Estimated by a model fitted to DFT

[surrogate HSE06] bulk 2H-MoS2, Hf_Mo substitutional defect with one C atom in place of a host S atom as its nearest neighbour: binding energy (positive if they attract) (C_S(0) + Hf_Mo(0) → C_S–Hf_Mo(0)) = 0.6 eV
[ML-r2SCAN] Cu2O in Pn-3m, diffusing Hf interstitials in charge state +4, cuprite: migration enthalpy = 1.17 eV
[ML-estimated HSE06] wurtzite GaN, Ba on Ga's site next to In on Ga's site (remark: shallow levels aren't counted): transition level below conduction band (0/-1) = 2.14 eV
[surrogate r2SCAN] Au in Fm-3m, He interstitial, fcc: kinetic barrier to long-range diffusion = 0.16 eV
[estimated r2SCAN] ZnS in F-43m, Pd interstitial in the 0 charge state, zinc-blende: energy barrier for diffusion (excluding formation) = 0.57 eV
[surrogate HSE06] HfZrO4 in Pc, Y at a site normally held by Hf immediately neighbouring one Cd atom in place of a host Hf atom, an ordered alloy (remark: shallow levels aren't counted): 0/-1 level below the conduction band minimum = 4.7 eV
[ML-HSE06] wurtzite AlN, Li_Al-V_Al pair: fixed-charge binding energy (q = -2) = 0.23 eV
[ML-predicted HSE06] ZnTe, interstitial In [+1], zinc-blende: kinetic barrier to long-range diffusion = 1.06 eV